Rough figures, taken from calculations and perturbed at random

| Formula | Case | Theory | Result |
|---|---|---|---|
| monoclinic HfO2 | C atom occupying an O site paired with a Nb atom occupying a Hf site | approximate HSE06 | defect-pair binding energy for C_O(-2) + Nb_Hf(-1) → C_O–Nb_Hf(-3) -0.54 eV |
| α-Al2O3 | nearest-neighbour pair of Zr occupying one Al site and substitutional Mg on the Al site | approximate HSE06 | binding energy with the Fermi level at mid-gap 0.12 eV |